{"compound": "KBiGeF6", "space_group": "C2/c, No. 15", "method": "ML-r2SCAN+U and HSE06", "ε∞": 2.45}
{"compound": "ordered GaSe0.5S0.5", "space_group": "R3m, No. 160", "method": "ML-DFT-r2SCAN", "ε∞": 6.37}
{"compound": "SrTi3Nb4O17", "space_group": "Cmcm", "method": "ML-r2SCANh", "ε∞": 4.82}
{"compound": "Mg3TaNbSi2N8", "space_group": "P-1, No. 2", "method": "ML-DFT-HSE06", "ε∞": 6.17}
{"compound": "CsTa2O5F", "space_group": "C2/c", "method": "ML-DFT-HSE06", "ε∞": 3.63}
{"compound": "Sr3Bi4O9", "space_group": "P21/m, No. 11", "method": "ML-DFT-r2SCAN", "r2SCAN high-frequency relative permittivity": 4.41}
{"compound": "Ra2SrHf2O7", "space_group": "I4/mmm, No. 139", "method": "ML-DFT-HSE06", "ε∞": 3.92}
{"compound": "K2Al2Te3Se", "space_group": "C2", "method": "ML-DFT-HSE06", "ε∞": 4.76}
{"compound": "Na2Hf3Mg5B4N12", "space_group": "P21/c", "method": "ML-DFT-r2SCAN", "r2SCAN high-frequency relative permittivity": 4.80}
{"compound": "Tl2HgSnTe4", "space_group": "I-42m, No. 121", "method": "ML-DFT-r2SCAN", "r2SCAN high-frequency relative permittivity": 13.1}
{"compound": "VPo2Te3", "space_group": "P2/c, No. 13", "method": "ML-r2SCAN and r2SCAN+rVV10", "ε∞": 22.9}
{"compound": "ordered SrHf0.75Ti0.25O3", "space_group": "P-1, No. 2", "method": "ML-PBE0", "ε∞": 4.14}
{"compound": "CuTiO3", "space_group": "Imm2", "method": "ML-DFT-r2SCAN", "ε∞": 6.45}
{"compound": "Ni2ScAsO6", "space_group": "R3, No. 146", "method": "ML-DFT-HSE06", "ε∞": 4.28}
{"compound": "Fe3OF5", "space_group": "C2/m, No. 12", "method": "ML-r2SCAN+U and HSE06", "ε∞": 2.89}
{"compound": "NaLaHoOsO6", "space_group": "P-1, No. 2", "method": "ML-r2SCAN and HSE06", "ε∞": 4.65}
{"compound": "AgMg2InS4", "space_group": "Cm, No. 8", "method": "ML-DFT-HSE06", "ε∞": 4.67}
{"compound": "Sr10Hf2Zr7MoO30", "space_group": "P21/c, No. 14", "method": "ML-r2SCANh", "ε∞": 4.25}
{"compound": "CuC3NH4Cl", "space_group": "P-1", "method": "ML-r2SCAN and r2SCAN+rVV10", "ε∞": 3.70}
{"compound": "LaHo2MgPS5", "space_group": "P-1, No. 2", "method": "ML-DFT-r2SCAN", "ε∞": 6.86}
{"compound": "Li2Sc2TiS6", "space_group": "C2/m, No. 12", "method": "ML-DFT-r2SCAN", "r2SCAN high-frequency relative permittivity": 7.64}
{"compound": "La3TeO6(HoO3)", "space_group": "P63", "method": "ML-DFT-r2SCAN", "r2SCAN high-frequency relative permittivity": 4.00}
{"compound": "Ra3SrMg4F16", "space_group": "Cm, No. 8", "method": "ML-DFT-r2SCAN", "r2SCAN high-frequency relative permittivity": 2.24}
{"compound": "K5(HF2)2F8", "space_group": "C2/m, No. 12", "method": "ML-HSE06, on the structure from r2SCAN", "ε∞": 1.99}
{"compound": "ordered Ge0.4Sn0.6O2", "space_group": "Pca21, No. 29", "method": "ML-HSE06, on the structure from r2SCAN", "high-frequency dielectric constant (HSE06)": 3.89}
{"compound": "Np2Mn2FeF22", "space_group": "P-4, No. 81", "method": "ML-DFT-HSE06", "ε∞": 2.53}
{"compound": "Rb4MgNiC4O12", "space_group": "P21/m, No. 11", "method": "ML-DFT-HSE06", "ε∞": 2.45}
{"compound": "SrCoSiO4", "space_group": "I-42d, No. 122", "method": "ML-DFT-HSE06", "ε∞": 2.97}
{"compound": "PbNd6Se4(PSe4)4", "space_group": "P-1, No. 2", "method": "ML-DFT-HSE06", "ε∞": 7.43}
{"compound": "PbMgTeO6", "space_group": "P321, No. 150", "method": "ML-DFT-HSE06", "ε∞": 4.10}
{"compound": "LuSbB6O12", "space_group": "P2, No. 3", "method": "ML-r2SCANh", "ε∞": 2.93}
{"compound": "TmTeH2SeCl", "space_group": "P-42m", "method": "ML-DFT-HSE06", "ε∞": 5.50}